* Ga$_2$Zn$_2$O$_5$/GaN insulator-semiconductor interface: ML-r²SCAN with hybrid band edges (remark: a learned potential made the glass; this method failed a lab check) conduction band discontinuity (Ga$_2$Zn$_2$O$_5$ minus GaN) -0.02 eV
* non-crystalline Zr–Hf–O–N (30.3 at.% Zr, 8.1 at.% Hf, 31.4 at.% O and 30.2 at.% N): ML-r²SCAN+rVV10 (remark: a learned potential made the glass) ΔE$_{form}$ -2.66 eV per atom
* BaSb on amorphous HfO2: ML-DFT-r2SCAN (remark: a learned potential made the glass) rigid work of separation 1.70 J m-2
* ZrH$_2$(101) deposited on Sb$_2$Te$_2$Se(0001): ML-r²SCAN+rVV10 with HSE06 band edges (remark: this method failed a lab check) φ$_{Bn}$ -0.40 eV
* ClI [P4$_2$/ncm, No. 138]: ML-HSEsol ΔE$_f$ -0.14 eV per atom
* Sc(10$\bar{1}$0)–single-layer BiOBr interface: ML-r²SCAN+rVV10 unrelaxed W$_{sep}$ 2.23 J m-2
* Zr(0001)/Ta$_2$Si(101) (CuAl2 structure) stack: ML-r²SCAN+rVV10 (remark: this method failed a lab check) work of interfacial separation per unit area 4.22 J m-2
* non-crystalline Al–Mg–Sn–Ga–O (19.4 at.% Al, 10.5 at.% Mg, 8.5 at.% Sn, 2 at.% Ga and 59.6 at.% O): ML-r²SCAN+rVV10 (remark: a learned potential made the glass) E-modulus 139 GPa